Formula; Space group; System; Method; Remark; (+/0) thermodynamic transition level above the valence band edge [eV]
HgIn4P4Se; R3m; Se on P's site; ML-HSE; further charges may be stable; 1.02
Rb3Ag3As2; R-3m; interstitial Ag; ML-HSE; further charges may be stable; 1.63
Th2(BO4)(PO4); P21/c; F_O; ML-r2SCAN with HSE06 band edges; further charges may be stable; 5.69
K6Si2O7; P21/c; Ca_K; ML-HSE; further charges may be stable; 5.15
Cs2NaPa3S8; R3m; F_S; ML-r2SCAN+rVV10 with HSE06 band edges; further charges may be stable; 0.94
AlPS4; P-42c; N_S; ML-HSE; further charges may be stable; 0.34
LiAgSn2Si3As6; I222; Sn_i; ML-HSE; further charges may be stable; 0.61
Rb2Ag4S3; C2/m; Ac on Rb's site; ML-DD-RSH-CAM; further charges may be stable; 1.36